Tl(0001) deposited on AlF₃(011̄2) by ML-r2SCAN+rVV10 (remark: this method failed a lab check) => interfacial work of adhesion (bounded above by 2γ of the metal) 0.267 J m-2
BaSrOSe in Pnma by ML-r2SCAN+rVV10 => 11 component of the elastic stiffness tensor in Voigt notation 75 GPa
LiAgTiF6 in P321 by ML-r2SCAN meta-GGA => predicted lowest direct bandgap including spin-orbit interaction 2.63 eV
monoclinic Ca₂Ge₂SiSr₄ in No. 12 by ML-r2SCAN meta-GGA => hole Fröhlich parameter αh 0.99
rhombohedral O₂₁Ru₆Sr₇ in No. 146 by ML-r2SCAN meta-GGA => ratio of bulk modulus to shear modulus 2.23
tetragonal Al₂Se₂Te in No. 109 by ML-r2SCAN+rVV10 => energy separation between the two highest valence bands 0.003 eV
orthorhombic Cu₂Ga₃SnV₆ in No. 65 by ML-r2SCAN meta-GGA => Im ε_inter at ħω = 0.75 eV 26.5
orthorhombic CeFeRbS₃ in No. 63, T = 300 K by ML-r2SCAN+rVV10 => κL,c 1.75 W/(m·K)
orthorhombic BIrMn in No. 38 by ML-r2SCAN meta-GGA => magnetization 0.003 T
trigonal F₂₄MgV₄Zn in No. 164 by ML-r2SCAN+U+rVV10 => energy offset of the next same-spin conduction band 0.01 eV
tetragonal Al₂Mg₃Ni₆Pt₄Sm₁₀ in No. 111 by ML-r2SCAN meta-GGA => 66 component of the elastic stiffness tensor in Voigt notation 34.1 GPa
tetragonal MoNbNiRh in No. 99 by ML-r2SCAN meta-GGA => resistivity × MFP along the best axis 9.3 ×10⁻¹⁶ Ω m²
monoclinic N₆TaZr₅ in No. 12 by ML-r2SCAN meta-GGA => imaginary part of the dielectric constant at a wavelength of 633 nm 2.5
BiRhWSe6 in P21, at 300 K by ML-r2SCAN+U => heat-capacity-weighted anharmonic linewidth (% of frequency) 1.20
orthorhombic Bi₃Pb₄Sn in No. 25 by ML-r2SCAN meta-GGA => predicted E_gap with SO coupling 0.00 eV
orthorhombic Ba₂O₇Sb₂ in No. 74 by ML-HSE06 hybrid DFT => high-frequency polarizability α∞ 18.2 Å³ per formula unit
hexagonal HSc₂Si₆ in No. 191 by ML-r2SCAN meta-GGA => unscreened free-carrier plasma energy ħω_p 5.20 eV
rhombohedral Be₂Ho₄O₁₀Ra₃S in No. 155 by ML-r2SCAN meta-GGA => max. piezo charge constant d (shear mode) 6.4 pC/N
MgCN2 in P63/mmc, Ag on Mg's site, in the growth that favours it most by ML-r2SCAN with HSE06 band edges (remark: further charges may be stable) => ΔEf(q = -1) with the Fermi energy at the VBM 5.42 eV
orthorhombic GaRuScSi in No. 47 by ML-r2SCAN meta-GGA => lightness (L*) 75.5
(100) monoclinic GeP₂Zn surface in No. 14, from the bulk band edges by ML-r2SCAN meta-GGA => EA 4.08 eV
monoclinic BiGe₂S₆Tl in No. 4, T = 300 K by ML-r2SCAN meta-GGA => polycrystalline lattice thermal conductivity (100 nm grain size) 0.44 W/(m·K)
tetragonal PdPtZr₂ in No. 123 by ML-r2SCAN meta-GGA => localized surface plasmon resonance quality factor −ε1/ε2 at 633 nm 0.91
orthorhombic Cs₂GaKP₂ in No. 72 by ML-r2SCAN+rVV10 shifted to the HSE06 gap => birefringence Δn at 589 nm 0.28